Estimated by a model fitted to DFT

Within ML-predicted r2SCAN+rVV10, orthorhombic chrome carbide (001) with a hexagonal magnesium(0001) overlayer is found to have a work of separation of 2.5 J/m².